# Estimates from a network trained on simulations for possibly hypothetical materials (not first-principles results)

MgBr₂(0001) on an InAs(110) substrate
functional: ML-r²SCAN+rVV10 with HSE06 band edges
valence band offset of MgBr₂ with respect to InAs: -2.9 eV

Fr4Zn3H10 in Cmce
functional: ML-r2SCAN
static dielectric constant ε_0: 8

Ag2NiSiO4 in I-4
functional: ML-r2SCAN
electronic contribution to the dielectric constant: 4.7

RbTaB2O6 in Pmn21, neutral O vacancy, O-rich
functional: ML-r2SCAN
E_f: 5.9 eV

Tb₄Ca₃Te₃AsN₃ in Pnma, orthorhombic
functional: ML-r²SCAN+rVV10
remark: without LO-TO splitting
highest optical phonon frequency at Γ: 624 cm^-1

InAcO₃ in Pm3̄m, cubic
functional: ML-r2SCAN
remark: without LO-TO splitting
highest optical phonon frequency at Γ: 589 cm^-1

interface between Na(110) and BeAl₂O₄(100)
functional: ML-r²SCAN+rVV10
remark: this method failed a lab check
work of separation W_sep: 1.3 J/m²

ScZn/AlGaN₂(101̄0) stack
functional: ML-r2SCAN
specific interfacial energy: -1.1 J/m²

C₁₃H₁₁ClO₃S in P1̄, triclinic
functional: ML-r2SCAN
static dielectric constant ε_0: 3.8

CaTa gate electrode on amorphous HfSiO₄, interfacial oxygen 2 nm⁻²
functional: ML-r2SCAN
remark: a learned potential made the glass
rigid work of separation: 2.5 J/m²

CoOs gate electrode on amorphous ZrO₂
functional: ML-r2SCAN
remark: a learned potential made the glass
rigid work of separation: 2.3 J/m²

BiV3(PO4)6 in R3
functional: ML-r²SCAN+U
bulk modulus: 55 GPa